Rough figures, taken from calculations and perturbed at random

formula & symmetry & case & functional & remark & result \\
\hline
bulk 2H-WS2 & - & interstitial As atoms [-1] & approximate HSE06 & In r2SCAN a form with the displaced host atom further from the guest, or the host further rearranged, lies up to 0.3 eV below the lowest compact form & long-range migration barrier (within the (0 0 1) plane) 1.25 eV \\
CdTe & F-43m & Ar on interstitial sites carrying total charge 0, zinc-blende & approximate HSE06 & - & activation energy for migration (in all three dimensions) 1.29 eV \\
ZnS & F-43m & interstitial Ag [+1], zinc-blende & approximate HSE06 & - & kinetic barrier to long-range diffusion (in all three dimensions) 0.17 eV \\
wurtzite GaN & - & Ni atom at an interstitial site carrying total charge 0 & approximate HSE06 & - & activation energy for migration (within the (0 0 1) plane) 0.49 eV \\
BN & P63/mmc & migration of interstitial Be, hexagonal, charge +2 & approximate HSE06 & - & migration barrier (within the (0 0 1) plane) 0.69 eV \\
zinc-blende GaP & - & diffusing N interstitials in the -1 charge state & approximate HSE06 & - & long-range migration barrier (in all three dimensions) 1.93 eV \\
C & Fd-3m & H interstitial in the -1 charge state, diamond-cubic & approximate r2SCAN & - & rate-limiting migration barrier (in all three dimensions) 2.49 eV \\
ZnO & - & Mo atom at an interstitial site carrying total charge +4, wurtzite, unpaired electrons: 2 & approximate r2SCAN & In r2SCAN a form with the displaced host atom further from the guest, or the host further rearranged, lies up to 0.8 eV below the lowest compact form & kinetic barrier to long-range diffusion (within the (0 0 1) plane) 0.8 eV \\
GeO2 & P42/mnm & manganese migration by the interstitial mechanism, rutile, charge +3, unpaired electrons: 4 & approximate r2SCAN & - & migration barrier (along [0 0 1]) 0.67 eV \\
wurtzite BeO & - & Mo_i in the +2 charge state, unpaired electrons: 2 & approximate r2SCAN & - & hopping barrier for long-range diffusion (within the (0 0 1) plane) 1.74 eV \\
Sc2O3 & Ia-3 & Ar migration by the interstitial mechanism, bixbyite, charge 0 & approximate HSE06 & - & kinetic barrier to long-range diffusion (in all three dimensions) 2.21 eV \\
Ge & Fd-3m & H_int with charge +1, diamond-cubic & approximate r2SCAN & - & migration barrier (in all three dimensions) 0.69 eV \\
zinc-blende InP & - & Ta(i) in the +4 charge state, unpaired electrons: 1 & approximate r2SCAN & - & kinetic barrier to long-range diffusion (in all three dimensions) 1.73 eV \\
TiO2 & P42/mnm & Cl_O–V_O complex in charge state +3, rutile & approximate HSE06 & - & activation energy for migration (in all three dimensions) 2.16 eV \\
YF3 & - & interstitial H atom, q = +1, orthorhombic & approximate r2SCAN & - & hopping barrier for long-range diffusion (within the (0 1 0) plane) 0.29 eV \\
bulk 2H-WSe2 & - & P(i) with charge 0, unpaired electrons: 1 & approximate r2SCAN & - & migration barrier (within the (0 0 1) plane) 2.02 eV \\
zircon, ZrSiO4 & - & interstitial Ti atoms, q = +4 & approximate r2SCAN & In r2SCAN a form with the displaced host atom further from the guest, or the host further rearranged, lies up to 0.6 eV below the lowest compact form & long-range migration barrier (along [0 0 1]) 0.55 eV \\
MgO & Fm-3m & Ni_Mg–V_Mg pair carrying total charge -2, rock-salt, unpaired electrons: 2 & approximate HSE06 & - & migration barrier (in all three dimensions) 1.94 eV \\
HfO2 & - & interstitial As atoms carrying total charge -1, polar orthorhombic & approximate r2SCAN & - & migration barrier (along [1 0 0]) 0.54 eV \\
In0.5Ga0.5As, with In and Ga in alternate (001) planes (the real alloy is mostly random) & - & Br interstitial, q = -1 & approximate HSE06 & - & hopping barrier for long-range diffusion (within the (0 0 1) plane) 1.08 eV \\
zinc-blende ZnTe & - & Zr(i)(+1), unpaired electrons: 3 & approximate HSE06 & The search reached its limit of time before it had tried every likely hop, so a lower path is likelier than usual; If the spin changes on the way, to 1 unpaired electrons, the barrier in r2SCAN could be as low as 1.38 eV & migration enthalpy (in all three dimensions) 1.76 eV \\
ZnSe & F-43m & S_Se–V_Se complex in charge state 0, zinc-blende & approximate r2SCAN & - & long-range migration barrier (in all three dimensions) 2.42 eV \\
AlN & P63mc & La(i) carrying total charge +3, wurtzite & approximate HSE06 & In r2SCAN a form with the displaced host atom further from the guest, or the host further rearranged, lies up to 1.0 eV below the lowest compact form & migration energy (within the (0 0 1) plane) 1.45 eV \\
3C-SiC & - & Al interstitial with charge +3 & approximate r2SCAN & - & migration barrier (in all three dimensions) 3.21 eV \\
LiTaO3 & R3c & In on interstitial sites carrying total charge +3, rhombohedral & approximate r2SCAN & - & migration barrier (within the (0 0 1) plane) 3.99 eV \\
In2O3 & Ia-3 & vacancy-mediated Hf diffusion, bixbyite, on In's site, paired with a vacancy of In, charge -2 & approximate r2SCAN & - & migration enthalpy (in all three dimensions) 3.04 eV \\
Si & - & vacancy-assisted B on Si sites (with V_Si) [0], diamond-cubic, unpaired electrons: 1 & approximate HSE06 & - & migration barrier (in all three dimensions) 2.57 eV \\
Al2O3 & - & diffusing Mn interstitials in the 0 charge state, θ-phase, unpaired electrons: 3 & approximate HSE06 & - & migration energy (along [0 1 0]) 0.1 eV \\
Ru & - & Sn_Ru with a neighbouring V_Ru, hcp & approximate r2SCAN & - & migration enthalpy (at least along [1 0 0]) 2.39 eV \\
AlAs & - & vanadium hopping between interstitial positions, charge state 0, unpaired electrons: 5 & approximate r²SCAN & - & migration barrier (in all three dimensions) 0.18 eV \\
fluorite-type NiSi2 & - & Pt on Ni moving with a neighbouring V_Ni & approximate r2SCAN & In r2SCAN the search met a form with two or more host atoms on other elements' sites, 3.0 eV under the path's top; The r2SCAN search in 96 sites also met a path whose top is at only about 2.9 eV & migration barrier (in all three dimensions) 3.89 eV \\
zinc-blende BAs & - & interstitial Ar atom in charge state 0 & approximate HSE06 & - & kinetic barrier to long-range diffusion (in all three dimensions) 2.27 eV \\